Surrogate-model predictions

With surrogate HSE06 hybrid DFT, we obtain for the O_N–Al_Si complex in β-Si3N4 an association energy (isolated defects minus complex) for n-type limit, EF = Ec of -1.57 eV. With ML-HSE06 hybrid DFT, we obtain for the Na_i–Te_O complex in wurtzite ZnO an association energy (isolated defects minus complex) for Te_O^1+ + Na_i^1+ → (Te_O–Na_i)^2+ of -0.06 eV. Calculations on the Re_Al–Li_Al complex in w-AlN with ML-HSE06 hybrid DFT yield an association energy (isolated defects minus complex) for Li_Al^2- + Re_Al^0 → (Li_Al–Re_Al)^2- of 0.29 eV. Calculations on the Mo_Ge–F_O complex in rutile GeO2 with surrogate HSE06 hybrid DFT yield an association energy (isolated defects minus complex) for F_O^1+ + Mo_Ge^1+ → (F_O–Mo_Ge)^2+ of -0.4 eV. With ML-estimated HSE06 hybrid DFT, we obtain for the Fe_i–Zn_Zr complex in monoclinic ZrO2 (space group #14) an association energy (isolated defects minus complex) for Zn_Zr^0 + Fe_i^3+ → (Zn_Zr–Fe_i)^3+ of 1.01 eV. With ML-estimated HSE06 hybrid DFT, we obtain for the Zn_Ga–Y_Ga complex in α-GaN an association energy (isolated defects minus complex) for EF = Ev + Eg/2 of 0.05 eV. Calculations on the Y_Hf–In_Zr complex in Hf1 O4 Zr1 (space group #7) (atomically ordered alloy) with ML-predicted HSE06 hybrid DFT yield an association energy (isolated defects minus complex) for In_Zr^1- + Y_Hf^1- → (In_Zr–Y_Hf)^2- of -0.13 eV. With ML-estimated HSE06 hybrid DFT, we obtain for the Cu_i–V_Si complex in diamond cubic Si (space group #227) an association energy (isolated defects minus complex) for V_Si^2- + Cu_i^1+ → (V_Si–Cu_i)^1- of 2.03 eV.